Machine-learning estimates, not calculations

{"compound": "wurtzite GaN", "system": "complex of Zr substituting for Ga and substitutional S on the N site at nearest-neighbour separation", "method": "surrogate HSE06", "energy gain upon S_N(+1) + Zr_Ga(+1) → S_N–Zr_Ga(+2) [eV]": -0.73}
{"compound": "silicon", "system": "complex of Au substituting for Si and Na on the Si sublattice at nearest-neighbour separation", "method": "ML-predicted HSE06", "remark": "shallow levels aren't counted", "ε(+1/0) − E_V [eV]": 0.11}
{"compound": "theta-Al2O3", "system": "La on Al's site next to Zn on Al's site", "method": "ML-estimated HSE06", "binding energy (positive if they attract) (between neutral defects) [eV]": 0.55}
{"compound": "monoclinic HfO2", "space_group": "P21/c", "system": "one Re atom in place of a host Hf atom immediately neighbouring P at a site normally held by Hf", "method": "surrogate HSE06", "remark": "shallow levels aren't counted", "energy of the -2/-3 transition below the conduction band bottom [eV]": 0.66}
{"compound": "monoclinic ZrO2", "system": "F substituting for O adjacent to Fe at an interstitial site", "method": "ML-HSE06", "binding energy (positive if they attract) (between neutral defects) [eV]": 0.42}
{"compound": "3C-SiC", "space_group": "F-43m", "system": "extra Ni atom between lattice sites adjacent to Cl at a site normally held by C", "method": "ML-predicted HSE06", "binding energy associated with Cl_C(+3) + Ni_i(0) → Cl_C–Ni_i(+3) [eV]": 0.09}
{"compound": "quartz (SiO2)", "space_group": "P3221", "system": "Re-on-Si substitution paired with a single F atom replacing O at nearest-neighbour distance", "method": "ML-predicted HSE06", "remark": "shallow levels aren't counted", "E(+2/+1) − E_VBM [eV]": 2.83}